# Learned estimates of DFT results for materials that may not exist

[ML-r²SCAN] orthorhombic ordered Hf0.5Zr0.5PbS (Cmme): interband contribution to ε_2 at 2 eV = 16.8
[ML-r²SCAN] orthorhombic BaRu2In5 (Immm): interband contribution to ε_2 at 2 eV = 14.1
[ML-r²SCAN] tetragonal Ta2Al4Cu2Au9 (P4/mmm): interband contribution to ε_2 at 2 eV = 16.0
[ML-r²SCAN] orthorhombic Ba6Y2Sc2B51C (Cmmm): interband contribution to ε_2 at 2 eV = 1.94
[ML-r²SCAN] cubic GeNiRuY (F-43m): interband contribution to ε_2 at 2 eV = 16.9
[ML-r²SCAN] tetragonal Ta2FeLiN (P4/mmm): interband contribution to ε_2 at 2 eV = 20.6
[ML-r²SCAN] tetragonal ZnSi2PPt6Au2 (I4_1md): interband contribution to ε_2 at 2 eV = 21.3
[ML-r²SCAN] CaZnIn4 (Cmcm): interband contribution to ε_2 at 2 eV = 23.5
[ML-r²SCAN] rhombohedral LaPt6Ge (R-3m): interband contribution to ε_2 at 2 eV = 24.0
[ML-r²SCAN] orthorhombic CoFe4Si3 (Cmmm): interband contribution to ε_2 at 2 eV = 22.0
[ML-r²SCAN] tetragonal SrLi2SbO4 (I-4m2): interband contribution to ε_2 at 2 eV = 0.437
[ML-r²SCAN] MgCu2Zn3 (R3c): interband contribution to ε_2 at 2 eV = 24.9
[ML-r²SCAN] orthorhombic RuCu2P2 (Cmcm): interband contribution to ε_2 at 2 eV = 18.4
[ML-r²SCAN] tetragonal SrMgGeIn2 (I4mm): interband contribution to ε_2 at 2 eV = 26.0
[ML-r²SCAN] monoclinic ZrPt5Ga4 (C2/m): interband contribution to ε_2 at 2 eV = 19.6
[ML-r²SCAN] CaY2CIr (P4/mmm): interband contribution to ε_2 at 2 eV = 12.5
[ML-r²SCAN] hexagonal Y2AgP3 (P6_3/mmc): interband contribution to ε_2 at 2 eV = 12.8
[ML-r²SCAN] tetragonal Sc4RuIn3 (P4/mmm): interband contribution to ε_2 at 2 eV = 20.5
[ML-r²SCAN] monoclinic Cu2Au2In7 (C2/m): interband contribution to ε_2 at 2 eV = 21.1
[ML-r²SCAN] Dy3Cu3BPt3O3 (Cm): interband contribution to ε_2 at 2 eV = 10.3
[ML-r²SCAN] tetragonal ZrMn6Co2As9 (I-4): interband contribution to ε_2 at 2 eV = 16.5
[ML-r²SCAN] cubic Sr3Ru4Sn4 (I-43m): interband contribution to ε_2 at 2 eV = 11.6
[ML-r²SCAN] SrScAgSi (P4/nmm): interband contribution to ε_2 at 2 eV = 13.7
[ML-r²SCAN] tetragonal Zr6PdIn (I4/mmm): interband contribution to ε_2 at 2 eV = 21.3